Learned estimates of DFT results (not simulated directly).

amorphous Si55Mg35La10 oxynitride with 38% N; an ML model of a learned potential; density (d) 3.32 g/cm3
non-crystalline GeSbSeS (atomic ratio Ge:Sb:Se:S = 13:7:36:44); an ML model of a learned potential; density (d) 3.34 g/cm3
non-crystalline Si19.5Sc9.7Al6.9O63.9; an ML model of a learned potential; density (d) 2.66 g/cm3
non-crystalline Si21.6Sr7.8Al7.8O62.8; an ML model of a learned potential; density (d) 2.85 g/cm3